Estimates for ideal, clean interfaces

| compound | method | W_sep [J/m^2] |
|---|---|---|
| film of Fd-3m Bi2Ir2O7(100) on P6/mmm BaAg5(11-21) | ML-r2SCAN+rVV10 | 1.85 |